Surrogate-model predictions

According to surrogate r²SCAN+rVV10, a ZrSi2-type HfGe2 (010)/C15 NdPt2 (110) junction has an interfacial work of separation of 3.27 J m⁻². According to surrogate r²SCAN+rVV10, a trigonal SiTe2 (01-11)/rhombohedral Sb (0001) junction has an interfacial work of separation of 0.25 J m⁻². At the surrogate r²SCAN+rVV10 level, a rhombohedral PdCoO2 (0001)/α-Ti3AlC2 (0001) junction shows an interfacial work of separation of 7.03 J m⁻². At the surrogate r²SCAN+rVV10 level, a CrB-type NiB (010)/cubic LaN (100) junction (remark: this method failed a lab check: work of separation) shows an interfacial work of separation of 1.6 J m⁻². According to surrogate r²SCAN+rVV10, a rhombohedral Ti2O3 (11-20)/tetragonal Zr2Ni (101) junction has an interfacial work of separation of 2.63 J m⁻². At the surrogate r²SCAN+rVV10 level, P63/mmc AuSn(0001) on Pm-3m ErMg(100) shows an interfacial work of separation of 3.35 J m⁻². At the surrogate r²SCAN+rVV10 level, Pnma SrCaGe(100) on I4/mmm Ca4Sb2O(001) shows an interfacial work of separation of 0.84 J m⁻². At the surrogate r²SCAN+rVV10 level, Y (0001) on Si3N4 (0001) (β-silicon nitride structure) (remark: this method failed its lab check) shows an interfacial work of separation of 3.11 J m⁻².